Estimated by a model fitted to DFT

## silicon, Ba on the Si site paired with Pt on the Si site
ML-HSE06 results
equilibrium binding energy at the conduction band's bottom: 1.27 eV

## wurtzite ZnO, B occupying one Zn site and substitutional Br on the O site on neighbouring sites
ML-HSE06 results
association energy for B_Zn(+1) + Br_O(+1) → B_Zn–Br_O(+2): -0.16 eV